Machine-learning estimates, not calculations

With estimated r2SCAN meta-GGA, we obtain for H$_{i}$ migration in In$_2$O$_3$ (space group No. 206) (bixbyite, +1 charge state) a migration barrier of 0.77 eV.